Estimates, from a fitted model

Columns: ML-estimated band gap [eV]; ML-estimated formation enthalpy [eV/at.]; ML-estimated modulus of compression [gigapascals]; ML-estimated static dielectric constant; ML-estimated volume per atom [Å³]
GeSSe (P-1) is 2.5 -0.40 17.0 7.6 26
MgNiMnO4 is 1.8 -2.1 164 9.6 10.1
Sr3La2Dy2Br4O7 is 5.0 -3.4 60 14.2 20
ErS1.9Se0.1Tl is 2.0 -1.6 48.4 23.8 26
Pb3V1.8P0.2O8 is 3.1 -1.9 44.6 32.5 15.3
Ba0.999Sr0.001ClI is 5.9 -2.6 28.7 8.6 35
EuCdSiS4 is 2.6 -1.4 46.4 10.1 23
Zn2Si (No. 225) is 0.9 -0.05 77 20.2 17.3
CeNb0.06V1.94BiO8 is 1.7 -2.6 99 24.2 14.1
Sn0.24Zr2.76N8 is 2.3 -0.77 143 21.4 12.0
Zn0.93Hg0.07Te is 1.9 -0.56 49.0 10.5 28
Na2SrGe2S6 (No. 9) is 3.0 -1.1 29.0 9.3 24
Cu2.4Ba0.6LiSe2O6 is 2.8 -1.3 44.0 9.6 14.4
KSb0.4Bi0.6S2 (No. 15) is 1.3 -0.8 22.8 26.8 28
Cs4NaC3N3O4 is 4.5 -1.2 25.0 6.9 21
Co(ClO3)2 is 4.6 -0.32 23.1 4.91 14.0